O5 Se5 Sn3 Sr4 (Immm) by ML-r2SCAN+U -> incompressibility 63 GPa
YZn/AlGaN₂(0001̄) stack by ML-DFT (r2SCAN) -> areal energy density of the interface 0.03 J/m²
InBO₃ in contact with GaN by ML-r2SCAN with hybrid band edges (remark: a learned potential made the glass; this method failed a lab check) -> conduction band discontinuity (InBO₃ relative to GaN) 0.13 eV
BaCoO3 (P63/mmc) by ML-hybrid DFT (HSE06) -> electronic part of the relative permittivity (εel) 5.20
barium scandium selenide (BaSc₂Se₄) (Pnma), H interstitial defect (Hᵢ) by ML-r2SCAN+rVV10 with HSE06 band edges (remark: further charges may be stable) -> (+1/0) CTL above the VBM 1.38 eV
β-(AlₓIn₁₋ₓ)₂O₃ (x = 0.75)/β-(AlₓGa₁₋ₓ)₂O₃ (x = 0.625) heterostructure on β-Ga₂O₃(2̄01) by an ML model of a dielectric-dependent hybrid+SOC (remark: this method failed a lab check) -> valence band lineup (β-Al₁.₅In₀.₅O₃ measured from β-Al₁.₂₅Ga₀.₇₅O₃) 0.23 eV
NdPt₂(110) on a Ba₂CaWO₆(112) substrate by ML-r2SCAN+rVV10 (remark: this method failed a lab check) -> interfacial work of separation 1.94 J/m²
PbHfₓSn₁₋ₓO₃ (x = 0.75)/AgNbO₃ heterostructure on LaScO₃(001) by an ML model of a dielectric-dependent hybrid+SOC (remark: this method failed a lab check) -> conduction band lineup (AgNbO₃ measured from PbHf₀.₇₅Sn₀.₂₅O₃) -1.11 eV
amorphous La58Hf42 oxynitride with 17% N by ML-r2SCAN+rVV10 (remark: a learned potential made the glass) -> Young's modulus 97 GPa
Tl2SrSnCl6 (R3) by ML-DFT (r2SCAN) -> formation energy per atom -1.65 eV atom⁻¹
CsNa5As2 (Immm), As vacancy by ML-hybrid DFT (HSE06) (remark: further charges may be stable) -> (+1/0) CTL above the VBM 0.77 eV
cubic PbTiO₃(100) on a cubic ZnS(110) substrate by ML-r2SCAN+rVV10 (remark: this method failed a lab check) -> interfacial work of separation 0.69 J/m²
hafnium zirconium nitride (Hf₆Zr₃N) (P6₃/mcm) by ML-DFT (r2SCAN) -> electron-phonon resistivity at 300 K 107 uOhm cm
non-crystalline SiN₁.₆₃₂ (density 2.854 g/cm³) by ML-r2SCAN+rVV10 (remark: a learned potential made the glass) -> Young's modulus 243 GPa
Si₁₋ₓGeₓ (x = 0.96875)/Si₁₋ₓGeₓ (x = 0.40625) heterostructure on Si₀.₆₈₇₅Ge₀.₃₁₂₅(001) by ML-HSE06+SOC (remark: this method failed a lab check) -> conduction band lineup (Si₀.₅₉₃₇₅Ge₀.₄₀₆₂₅ measured from Si₀.₀₃₁₂₅Ge₀.₉₆₈₇₅) -0.24 eV
Cd1 In1 P1 S1 (R3m), N replacing S (N_{S}) by an ML model of the study of a defect (r2SCAN+rVV10, against HSE06's band edges) (remark: further charges may be stable) -> ΔEf of the defect at midgap under optimal growth conditions for its formation 2.28 eV
cadmium thiogallate (P4̄2m) by ML-DFT-PBEsol -> incompressibility 47.3 GPa
As6 Ba3 C12 Sn1 Te2 (P2₁/c) by ML-r2SCAN+rVV10 -> incompressibility 54 GPa
Y-Ru-Ga compound Y₆RuGa₂ (P6̄2m), (101̄0) facet by ML-RPBE -> ΔE_CO* (RPBE) -2.27 eV
amorphous Ta77N10H8O5 at 2.529 g/cm³ by ML-r2SCAN+rVV10 (remark: a learned potential made the glass) -> formation energy -0.13 eV atom⁻¹
ordered AuGa₀.₅Al₁.₅ (P4̄m2) by ML-DFT (r2SCAN) -> plasma frequency ωp 7.50 eV
Al4 B6 O15 (R3), C replacing O (C_{O}), under the most favorable growth conditions for the defect by ML-r2SCAN with HSE06 band edges (remark: further charges may be stable) -> ΔHf (EF = E_VBM + Eg/2) 4.25 eV
Sr3BaB8O16 (P2) by ML-G0W0 with spin-orbit coupling -> estimated energy band gap 8.04 eV
Al₃Sc(111) coating on TiSi(001) (FeB type) by ML-r2SCAN+rVV10 (remark: this method failed a lab check) -> interfacial work of separation 2.42 J/m²